Machine-learning estimates, not calculations

At the estimated r2SCAN+rVV10 level, Fe3Al(110) (Fm-3m)/LuPd(100) (Pm-3m) shows a work of separation W_sep of 3.3 J/m2.